Properties predicted by machine learning for real and hypothetical materials (not simulated directly).

We ran ML-r²SCAN on Ti6Ga2As in P-62m and found that its ΔEf is -0.6 eV per atom.

We ran ML-r²SCAN on trigonal CaAu6Zn3 in P-3m1, #164 and found that its ΔEf is -0.3 eV per atom.

When a (110) slab of orthorhombic LuNi3B2 in Cmmm, #65 is calculated with ML-r²SCAN, the γ_surf is 2.3 J/m².

When trigonal Mg4Ta2O9(0001) with a hexagonal Ti3Al(10-10) overlayer is calculated with ML-r2SCAN+rVV10 with HSE06 band edges (remark: this method failed a lab check), the n-SBH is 1.0 eV.

We ran ML-r²SCAN on trigonal BaSrHg4As3Au3 in P3m1, #156 and found that its room-temperature resistivity is 80 μΩ·cm.

When HfFe5BiAs4Rh in Fmmm is calculated with ML-r²SCAN, the ΔEf is -0.2 eV per atom.

When amorphous Si18.3Hf17.6O48.7N15.4 is calculated with ML-r2SCAN+rVV10 (remark: a learned potential made the glass), the volumetric mass density is 6.1 g/cc.

When Sr5H5S5Br2Cl3 in P-4 is calculated with ML-r²SCAN, the ε∞ is 3.4.

When a single antimony impurity atom in bcc Ta is calculated with ML-r²SCAN, the solution enthalpy referenced to the pure solute element is -0.5 eV.

When BaCl2O8 in Fmmm is calculated with ML-r2SCAN+U, the compression modulus is 33 GPa.

When V in Ta at 850 K is calculated with ML-r²SCAN, the Gibbs energy of GB segregation is -0.4 eV.

We ran ML-r2SCAN+U+rVV10 on triclinic TlMnBr4 in P-1, #2 and found that its predicted VBM–CBM gap is 0.2 eV.

When tetragonal ZrAl8GaPd in P4/mmm, #123 is calculated with ML-r²SCAN, the modulus of elasticity in shear is 53 GPa.

When triclinic Na2AcCeS2O2 in P-1, #2 is calculated with ML-r2SCAN+rVV10 (remark: without LO-TO splitting), the ω_max(Γ) is 477 1/cm.

When GeTiSe3S in Pmn21 is calculated with ML-HSE, the predicted VBM–CBM gap is 0.5 eV.

When In(001)/monolayer GeS is calculated with ML-r2SCAN+rVV10, the unrelaxed interfacial cleavage energy is 0.5 J/m².